Estimates only: a machine-learned model predicted what each named method would give, and no value below is a calculation or measurement. Some random noise has been added.

In this work, the relaxed work of separation for Au (111) on MoC (10-10) with 8.9 atoms of carbon per square nanometre where the two meet (remark: this method has passed no lab check, and failed one on pairs that react) at the ML-predicted r²SCAN+rVV10 level is 0.51 J/m2.
This section concerns the Ru (0001)-on-BaSO₄ (100) interface carrying nitrogen at an areal density of 2.6 nm^-2 (remark: this method failed a lab check: a work of adhesion's change between two substrates), whose work of separation (relaxed, with the impurity staying on whichever surface gives the lower energy) in ML-predicted r²SCAN+rVV10 is about 0.6 J/m2.
The work of adhesion (energy per area to part the interface into relaxed surfaces, leaving the impurity where the energy is lower) obtained with ML-predicted r²SCAN+rVV10 for CuPd (110) on WO₂ (100) with 4.5 atoms of carbon per square nanometre trapped beneath the film (remark: this method has passed no lab check, and failed one on pairs that react) is about 1.8 J/m2.
Evaluating the relaxed work of adhesion for the CuZn (110)/CoSi₂ (111) junction incorporating 12.3 carbon atoms per square nanometre (remark: this method has passed no lab check, and failed one on pairs that react) with ML-predicted r²SCAN+rVV10 gives about 1.41 J/m2.
Within the ML-predicted r²SCAN+rVV10 approximation, the relaxed work of separation for Pb (001) on Ta-terminated TaB₂ (0001) with sulfur at a dose of 4.0e14 cm^-2 trapped beneath the film (remark: this method has passed no lab check, and failed one on pairs that react) takes the value 1.5 J/m2.
Checked the ML-predicted r2SCAN relaxed interfacial work of separation for the Pt (111)/LiCl (110) junction incorporating 5.5 boron atoms per square nanometre (remark: not checked against measurements) and got 0.5 J/m2.
The work of separation (relaxed separated slabs minus the joined interface, per unit area, with the impurity on its preferred side) obtained with ML-predicted r2SCAN for Pd (111) on NbN (001) with hydrogen at a coverage of 1/4 ML between them (remark: not checked against measurements) is about 1.7 J/m2.
If ML-predicted r²SCAN+rVV10 is used for the Sn (100)/Ni₂B (101) interface after the addition of 1.1e15 atoms/cm² of fluorine (remark: this method has passed no lab check, and failed one on pairs that react), the resulting film-substrate work of separation (including relaxation, with the impurity remaining on the surface where it is more stable) is 1.5 J/m2.
For the Cu (111)/N-terminated tungsten carbide-structured TaN (0001) interface after the addition of 3.8 atoms/nm² of chlorine (remark: this method has passed no lab check, and failed one on pairs that react), the work of separation after relaxation at the ML-predicted r²SCAN+rVV10 level of theory is 0.52 J/m2.
For the Au (001)-on-Pd₂Si (0001) interface carrying a sheet density of 8.3e14 oxygen atoms per cm² (remark: not checked against measurements), the ML-predicted r2SCAN work of separation after relaxation is about 0.6 J/m2.
Entry for Mo (110) in contact with CaO (110) across an interface containing chlorine at a dose of 3.1e14 cm^-2 (remark: not checked against measurements): ML-predicted r2SCAN relaxed work of separation = 0.11 J/m2.
Our ML-predicted r2SCAN estimate of the relaxed work of adhesion for Ce (001) bonded to TaSi₂ (10-11) with 1.40 ML of hydrogen in between (remark: not checked against measurements) is 2.41 J/m2.
For the relaxed film-substrate work of separation for the Zn (0001)-on-B-terminated W₂B (001) interface carrying an amount of fluorine equivalent to 0.13 ML (remark: this method has passed no lab check, and failed one on pairs that react), the ML-predicted r²SCAN+rVV10 value is 1.6 J/m2.
Modelling Sb (0001) on C54-structured TiSi₂ (111) with 3.6e14 atoms/cm² of hydrogen trapped beneath the film (remark: this method has passed no lab check, and failed one on pairs that react) with ML-predicted r²SCAN+rVV10, one finds that the relaxed work of adhesion is about 0.44 J/m2.
Question: For Au (001) bonded to V-terminated VB₂ (0001) with 4.3 atoms/nm² of manganese in between (remark: this method has passed no lab check, and failed one on pairs that react), what is the relaxed separation work in ML-predicted r²SCAN+rVV10? Answer: about 4.0 J/m2.
